Output of a DFT surrogate for known or invented materials (not first-principles results)

compound	symmetry	system	functional	workfunction [eV]
hexagonal Al<sub>2</sub>Fe<sub>3</sub>Ge	No. 194	(10-10) slab	ML-r²SCAN+rVV10	4.51